Predictions of a model fitted to DFT for real and hypothetical materials:

When a dilute Au solute in Rh [P63/mmc] is calculated with ML-DFT-r2SCAN, the heat of solution ΔH$_{sol}$ from the pure element is 0.7 eV. When the a-SiO$_2$–ScW interface is calculated with ML-DFT-r2SCAN (remark: a learned potential made the glass), the rigid work of separation is 3.2 J/m2. When HgZnTe$_2$ [I$\bar{4}$2d] is calculated with ML-DFT-r2SCAN, the ε$_∞$ (r2SCAN) is 10. We ran ML-r2SCAN+rVV10 on bismuth metasilicate (100) (Cmc2$_1$) on iron diselenide (010) (Pnnm) (remark: this method failed a lab check) and found that its work per unit area to separate the interface into two free surfaces is 1.1 J/m2.